Formula  Space group  Theory  High-frequency polarizability α_∞ [Å³ per formula unit]
NiSe2O5  C2/c  ML-r2SCAN+rVV10 and HSE06  12.1
Sr2SbF  R-3m, no. 166  ML-hybrid DFT (HSE06)  17.3
NiPBiO6  P4_2nm, no. 102  ML-r2SCAN+U and HSE06  13.4
KLiAlGaAs4  P3, no. 143  ML-r2SCAN and r2SCAN+rVV10  30.0
dichlorodioxomolybdenum(VI)  Pmc2_1, no. 26  ML-r2SCAN and r2SCAN+rVV10  12.2
Co3Ti3Te2O16  Cm  ML-hybrid DFT (HSE06)  37.8
PbMnGeO4  Pnma, no. 62  ML-hybrid DFT (HSE06)  12.1
SrTiTeO5  P2_1/m, no. 11  ML-hybrid DFT (HSE06)  13.8
monolithium phosphate  Pna2_1, no. 33  ML-DFT (r2SCAN)  5.85
CaSc2BAsO7  I4/mmm, no. 139  ML-hybrid DFT (HSE06)  16.3
DySCl  Pmmn, no. 59  ML-hybrid DFT (HSE06)  9.9
Na3Mn15P6O41  P1, no. 1  ML-r2SCAN+U and HSE06  54.0
BaLaRbSSe2  Cmcm, no. 63  ML-r2SCAN and r2SCAN+rVV10  25.8
K2RhOCl5  Cmcm, no. 63  ML-hybrid DFT (HSE06)  22.2
Ba2InSbS5  P42/mnm  ML-hybrid DFT (HSE06)  37.3
CsLaO2  R-3m, no. 166  ML-hybrid DFT (HSE06)  9.2
magnesium silicon nitride  Pbca, no. 61  ML-DFT (r2SCAN)  4.84
BiLiSe  P1, no. 1  ML-hybrid DFT (HSE06)  15.1
NiCoAs4O12  C2/c, no. 15  ML-r2SCAN+U and HSE06  22.4
tribarium diarsenide  P-3m1, no. 164  ML-r2SCAN and r2SCAN+rVV10  32.3
Ba2ZnSe3  Pnma, no. 62  ML-r2SCAN and r2SCAN+rVV10  25.7
CaZn2Al2N4  Cm, no. 8  ML-DFT (r2SCAN)  15.0
Sc4AsP3Se8S8  P1, no. 1  ML-hybrid DFT (HSE06)  63.3
IrSbSe  P2_13, no. 198  ML-DFT (r2SCAN)  12.1